Estimated by a model fitted to DFT

Formula	Functional	Remark	Result
PtTe2 (0001) (P-3m1)/V3Sb (100) (Pm-3n) stack	estimated r2SCAN+rVV10	-	work per unit area to separate the interface into two free surfaces 2.05 J m⁻²
Pm-3m AuZn(110) on Fm-3m SrS(100)	estimated r2SCAN+rVV10	this method failed a lab check: work of separation	work per unit area to separate the interface into two free surfaces 0.75 J m⁻²
P63/mmc La(0001) on I41/a SrWO4(001)	estimated r2SCAN+rVV10	this method failed a lab check: work of separation	work per unit area to separate the interface into two free surfaces 1.19 J m⁻²
NdPt2 (100) (Fd-3m)/Pt (110) (Fm-3m) stack	estimated r2SCAN+rVV10	-	work per unit area to separate the interface into two free surfaces 4.54 J m⁻²
Ta2Si (112) (I4/mcm)/ZrS2 (0001) (P-3m1) stack	estimated r2SCAN+rVV10	this method failed a lab check: work of separation	work per unit area to separate the interface into two free surfaces 1.89 J m⁻²
YRh2 (100) (Fd-3m)/La (0001) (P6_3/mmc) stack	estimated r2SCAN+rVV10	-	work per unit area to separate the interface into two free surfaces 3.37 J m⁻²
TaN (10-10) (P-62m)/Nb5Ge3 (101) (I4/mcm) stack	estimated r2SCAN+rVV10	-	work per unit area to separate the interface into two free surfaces 4.59 J m⁻²
ThRh3 (100) (Pm-3m)/TaB (111) (Cmcm) stack	estimated r2SCAN+rVV10	-	work per unit area to separate the interface into two free surfaces 5.11 J m⁻²
Ti5Al2C3 (0001) (R-3m)/PtCoO2 (01-12) (R-3m) stack	estimated r2SCAN+rVV10	-	work per unit area to separate the interface into two free surfaces 5.04 J m⁻²
ScGe2 (021) (Cmcm)/InGaP2 (112) (P-4m2) [zincblende (110)] stack	estimated r2SCAN+rVV10	this method failed a lab check: work of separation	work per unit area to separate the interface into two free surfaces 1.08 J m⁻²
Fm-3m LaS(100) on P-3m1 Ta2C(01-11)	estimated r2SCAN+rVV10	-	work per unit area to separate the interface into two free surfaces 1.75 J m⁻²
YZn (110) (Pm-3m)/CuGaS2 (101) (I-42d) stack	estimated r2SCAN+rVV10	this method failed a lab check: work of separation	work per unit area to separate the interface into two free surfaces 1.98 J m⁻²
P-62m Pt2Ge(11-21) on P-4m2 InGaSb2(100) [zincblende (110)]	estimated r2SCAN+rVV10	this method failed a lab check: work of separation	work per unit area to separate the interface into two free surfaces 1.57 J m⁻²
SrIn2P2 (10-10) (P6_3/mmc)/BaZrO3 (110) (Pm-3m) stack	estimated r2SCAN+rVV10	-	work per unit area to separate the interface into two free surfaces 0.6 J m⁻²
Mo (110) in contact with B-terminated MoB2 (0001)	estimated r2SCAN+rVV10	this method has passed no lab check, and failed one on pairs that react	reversible work per unit area to separate the interface into two free surfaces 4.8 J m⁻²
Sr2NI (10-14) (R-3m)/PbCl2 (001) (Pnma) stack	estimated r2SCAN+rVV10	-	work per unit area to separate the interface into two free surfaces 0.54 J m⁻²